Estimates, from a fitted model

# ML-estimated static dielectric constant; ML-estimated enthalpy of formation from the elements [eV/atom]; ML-estimated mean atomic volume [Å³]; ML-estimated thermal expansion coefficient [×10⁻⁶ K⁻¹]
KAuSe2O8 (C2/m, No. 12): 7.3 -0.9 15.00 23.6
Rb2H8C3S2N10: 5.5 -0.07 12.50 32.0
Ba0.4Sr1.6NiWO6: 16.7 -2.6 12.52 11.0
BiAs2F13: 7.4 -2.2 14.89 22.6
BaMn3Co2S10: 14.0 -0.9 19.73 13.9
Rb4ICl3: 4.90 -2.1 39.5 39.0
LiFeF4: 8.8 -2.8 11.06 17.5
KTa0.9Nb0.1O3: 490 -2.9 12.86 7.3
Ba3RbHO4: 19.8 -2.4 19.74 17.5
NdHoO3 (Pnma, No. 62): 23.3 -3.8 14.56 9.2
Tb2Pt2S0.1O6.9: 13.5 -2.2 12.19 7.4
GdGaS3: 15.5 -1.6 21.6 11.7
K2BaP4O12: 6.3 -2.7 15.18 21.6
BeTe2S7: 11.6 -0.21 24.9 21.3
Al2Te3I6O9: 8.5 -1.4 23.9 19.5
Mg1.8Fe0.176B0.044GeO4 (Pnma, No. 62): 8.0 -2.6 11.08 8.6
Cd0.9Zn0.1As2: 16.9 -0.10 25.1 7.0
MgO0.95Se0.05: 10.4 -3.0 9.83 12.1
Bi0.7Y0.3VO4: 31.3 -2.3 13.64 8.3
EuBa2NbS6 (I4/m, No. 87): 25.9 -1.9 24.9 12.6
SrLa2O4: 25.0 -3.5 16.68 12.6
Ba2Tb0.92Nd0.08NbCe0.018O6.036: 41.6 -3.4 15.27 7.6
Gd3ScO6 (R-3, No. 148): 14.4 -3.8 14.64 8.4
Sr5Ta3.1Nb0.9O15: 33.6 -3.3 13.37 10.2